ML-HSE06 predicts that the strontium cerium zirconium nitride Sr₄Ce₃ZrN₈ (R-3m) has an estimated bandgap of 2.0 eV.

ML-r2SCAN+rVV10 gives a rhombohedral CdCN₂(11-20)/monoclinic InGa₃N₄(010) [wurtzite (11-20)] junction (remark: this method failed a lab check) an interface separation energy of 1.1 J/m².

ML-r²SCAN predicts that a LaIr₂ contact to CdZnTe₂(110) has an interfacial energy γ of 0.1 J/m².

ML-r²SCAN predicts that intermetallic RbIr₅ (P6/mmm) has an intraband plasma energy at the r2SCAN level of 5.1 eV.

ML-r²SCAN predicts that a neutral niobium vacancy defect in intermetallic Nb₃Zn₃Ir (Fd-3m) (Nb-rich) has a formation energy E_f of 2.3 eV.

ML-r²SCAN gives a crystalline MoTaN₂/a-ZrO₂ gate stack, with 4.5 O/nm² at the interface (remark: a learned potential made the glass; this method failed a lab check) a metal gate effective work function of 4.5 eV.

ML-r²SCAN predicts that a (10-10)-oriented surface of scandium magnesium nitride Sc₂MgN (P6₃/mmc) has a work function φ of 3.2 eV.

an ML model of a dielectric-dependent hybrid with spin–orbit coupling gives the β-Al₁.₂₅In₀.₂₅Ga₀.₅O₃/β-Ga₀.₇₅Al₁.₂₅O₃ interface on β-AlGaO₃(010) (remark: this method failed a lab check) a conduction band offset ΔEc (positive if lower in β-Al₁.₂₅In₀.₂₅Ga₀.₅O₃) of 0.7 eV.

ML-r²SCAN predicts that an amorphous SiO₂–HfO₂ dielectric stack incorporating a layer of Y–Zr–O with cation fractions of 50% Y and 50% Zr (remark: a learned potential made the glass; this method failed a lab check; the HfO2 is largely crystalline) has a Vt shift of -0.23 V.

ML-r²SCAN predicts that the (101) surface of CaLaAgSe3 (Pnma) has a valence band maximum below the vacuum level of 5.3 eV.

ML-HSE06 predicts that the radium aluminum fluoride RaAlF₅ (F-43m) has an electronic part of the relative permittivity (εel) of 2.1.

ML-r²SCAN gives Cs₂SrGeO₄ (P2₁/c) (temperature: 300) a direction-averaged phonon thermal conductivity of the isotopically pure crystal at room temperature from the Boltzmann transport equation with r2SCAN of 0.7 W m⁻¹ K⁻¹.

ML-r2SCAN+rVV10 predicts that a cubic VIr₃(110)/rhombohedral CaPdF₆(01-12) junction (remark: this method failed a lab check) has an interface separation energy of 3.4 J/m².

ML-r²SCAN predicts that an amorphous SiO₂–HfO₂ dielectric stack incorporating a layer of Li–Y–O with cation fractions of 75% Li and 25% Y (remark: a learned potential made the glass; this method failed a lab check; the HfO2 is largely crystalline) has a Vt shift of -0.76 V.

ML-r²SCAN predicts that a MgRh contact to Si(100), with interfacial Zn has an interfacial energy γ of -0.5 J/m².

ML-r²SCAN predicts that the cesium zinc hydride Cs₂ZnH₄ (P31m) (remark: without LO-TO splitting) has an ω_max(Γ) of 1574 cm^-1.

ML-HSE06 with spin–orbit coupling predicts that the Al₀.₈₁₂₅In₀.₁₈₇₅As/AlAs interface on GaAs₀.₂₅P₀.₇₅(001) (remark: this method failed a lab check) has a conduction band offset ΔEc (positive if lower in In₀.₁₈₇₅Al₀.₈₁₂₅As) of 0.0 eV.

ML-r2SCAN+rVV10 gives the BiOCl monolayer/ZrSiSe interface a work of adhesion W_adh for rigid separation of 0.2 J/m².

ML-r²SCAN gives Si-Y-O-N glass (cation ratio Si:Y = 96:4, N/(N+O) = 0.12) (remark: a learned potential made the glass) a formation energy of -2.7 eV/atom.

ML-r²SCAN predicts that an IrCo/a-HfSiO₄ gate stack (remark: a learned potential made the glass; this method failed a lab check) has a metal gate effective work function of 4.9 eV.

ML-r2SCAN+rVV10 gives C₇H₈Cl₃N (P2₁/c) an estimated bandgap of 3.3 eV.

ML-r²SCAN gives intermetallic Mg₄Ir₂Au (I4/mmm) a plasma energy ħω_p of 4.9 eV.

ML-r²SCAN gives a pair of Si_Te and Te_Si antisite defects in Si(TeO₃)₂ (P2₁/c) (charge: 0) a total energy change on exchanging the positions of two nearby atoms of 4.8 eV.

ML-r²SCAN gives a (010)-oriented surface of strontium hafnium scandium antimonide Sr₁₂Hf₉Sc₃Sb₁₆ (Cmmm) a surface energy per unit area of 0.4 J/m².